Values estimated by a neural network for materials that may not exist (not simulated directly):

At the ML-r2SCAN level, a solid solution of zirconium in rhodium at a temperature of 800 K shows a free energy of solute segregation to grain boundaries of -0.53 eV.
According to ML-r2SCAN+rVV10 with HSE06 band edges, Ag(111) on a lithiophosphate-type Li$_3$PO$_4$(010) substrate has an n-type SBH of 4.54 eV.